# Approximate values from a learned model for real and hypothetical materials

We ran ML-r2SCAN on Sr4Al2ON4 in No. 64 (remark: without LO-TO splitting) and found that its top zone-centre optical mode is 772 cm^-1.
We ran ML-HSE06 on F_Te in ordered In0.5Al1.5Te3 in No. 144 (remark: further charges may be stable) and found that its (+1/0) thermodynamic transition level above the valence band edge is 0.94 eV.